Surrogate-model predictions for possibly hypothetical materials

1. amorphous La₀.₆Be₀.₄O₁.₃–Si₃Ge interface: ML-r²SCAN with hybrid band edges (remark: a learned potential made the glass; this method failed a lab check) conduction-band edge of La₀.₆Be₀.₄O₁.₃ above that of Si₃Ge 2.4 eV
2. orthorhombic Li₇S₂I₃ (No. 47), (010) face: ML-r²SCAN E_vac − E_VBM 6.0 eV
3. Bi2PtCo (P21/m): ML-r²SCAN plasma frequency 3.9 eV
4. Tl/c-BN(110) contact: ML-r²SCAN γ_int 3.5 J/m2